K2AcPuO6 in Fm-3m by ML-r2SCAN meta-GGA -> effective hole mass 2.54 m₀
SrTe₂BiP in Cc by ML-r²SCAN+rVV10 -> effective hole mass 0.55 m₀